Surrogate-model predictions

- sinoite-type Si₂N₂O(110)/CuZn(110) interface: estimated r²SCAN+rVV10 (remark: this method failed its lab check) work of separation 1.66 J/m²
- HfRu(110) grown on ZnGeN₂(010): estimated r²SCAN+rVV10 (remark: this method failed a lab check: work of separation) work of separation 3.15 J/m²
- LaMg₃(111) grown on TaAs₂(201̄): estimated r²SCAN+rVV10 work of separation 2.4 J/m²
- ScF₃(100) grown on KNbO₃(010): estimated r²SCAN+rVV10 work of separation 1.52 J/m²
- KErTe₂(0001) grown on trigonal Pr₂O₃(0001): estimated r²SCAN+rVV10 work of separation 0.2 J/m²
- MoSi₂(001) grown on PdSb₂(100): estimated r²SCAN+rVV10 work of separation 1.78 J/m²
- Cu(111) grown on Sr₂Ge(100): estimated r²SCAN+rVV10 (remark: this method failed a lab check: work of separation) work of separation 1.27 J/m²
- orthorhombic perovskite-type CaTiO₃(100)/Zn(0001) interface: estimated r²SCAN+rVV10 (remark: this method failed a lab check: a work of adhesion's change between two substrates) work of separation 0.63 J/m²
- anti-rutile-type Ti₂N(110)/Ag(001) interface: estimated r²SCAN+rVV10 (remark: this method has passed no lab check, and failed one on pairs that react) work of separation 2.55 J/m²
- RuAs₂(101) grown on MnO₂(100): estimated r²SCAN+rVV10 work of separation 1.46 J/m²
- V₃S(100) grown on Ta(100): estimated r²SCAN+rVV10 work of separation 4.72 J/m²
- Fe(110) grown on Rb₂Se(110): estimated r²SCAN+rVV10 (remark: this method failed a lab check: work of separation) work of separation 0.91 J/m²
- Ni(100) grown on PdCu₃(100): estimated r²SCAN+rVV10 work of separation 3.72 J/m²
- Rh₂P(110) grown on Ni₃S₂(101̄1): estimated r²SCAN+rVV10 work of separation 1.88 J/m²
- Nb(110) grown on HoAuSn(110): estimated r²SCAN+rVV10 (remark: this method failed a lab check: work of separation) work of separation 3.21 J/m²
- Ir₂P(110) grown on LaCuO₃(112̄0): estimated r²SCAN+rVV10 work of separation 2.09 J/m²
- cubic PbTiO₃(100) grown on CaS(100): estimated r²SCAN+rVV10 work of separation 1.71 J/m²
- P21/c Ba2TiO4(10-1) on R-3c NdAlO3(11-20): estimated r²SCAN+rVV10 work of separation 1.69 J/m²
- Mo₂C(101) grown on Li(100): estimated r²SCAN+rVV10 work of separation 2.52 J/m²
- Im-3m Cr(110) on P42/mnm TaO2(100): estimated r²SCAN+rVV10 work of separation 2.53 J/m²
- ZnO(112̄0) grown on GaAs(110): estimated r²SCAN+rVV10 work of separation 0.91 J/m²
- rock salt-type NbC(001)/Be(0001) interface: estimated r²SCAN+rVV10 (remark: this method has passed no lab check, and failed one on pairs that react) work of separation 2.14 J/m²
- TaC(100) grown on TiW(100) [bcc (100)]: estimated r²SCAN+rVV10 work of separation 5.2 J/m²
- Ti₂C(100) grown on MgO(100): estimated r²SCAN+rVV10 (remark: this method failed a lab check: work of separation) work of separation 2.38 J/m²